Estimates, from a fitted model

# ML-estimated bulk modulus B [GPa]
TaCa3LiO6 is 100
Gd2Al4O9 is 180
NaAg3Rh2O6 is 110
Y4Si5P24Ir3Os8 is 190
Pb2KBr5 is 16
Cr2Nb5Sr2IO20 is 110
PtDyP is 140
Zr0.27Ti0.73 is 100